Estimates from a network trained on simulations for real and hypothetical materials (not calculations).

ML-DFT (r2SCAN) run on ZrRuO4 (space group P-1) finished: formation enthalpy = -2.38 eV atom⁻¹
ML-DFT (r2SCAN) run on Ca3La5N7 (space group R3m) finished: formation enthalpy = -1.33 eV atom⁻¹